Estimates, from a fitted model

Columns: ML-estimated Debye temperature Θ_D [kelvin]; ML-estimated incompressibility [gigapascals]; ML-estimated atomic volume [Å³/atom]
Sr1.84Ba0.16YIrO6 (P21/c, no. 14), 415, 150, 13.85
HoSiB, 490, 130, 15.08
Si2CdPd, 300, 110, 16.87
NbGaBi, 255, 110, 20.1
Mn0.2Fe0.8CoSi, 506, 190, 11.31
Zr2GaC, 472, 140, 16.67
Tb2As17, 261, 54, 22.3
Al1.01P0.495Ir0.2475Ni0.2475, 412, 140, 15.16
YNd6, 163, 33, 33.8
V4Mo3S11Br2, 282, 47, 18.84
MnAlNi4, 432, 160, 11.95
Ba2Tb3Mn4Sn4, 213, 50, 26.5
Ce2Re3Ge5, 268, 140, 18.53
NbCuNi2, 355, 190, 12.63
ZrSIn, 310, 100, 20.3
C2FeNd, 453, 160, 13.15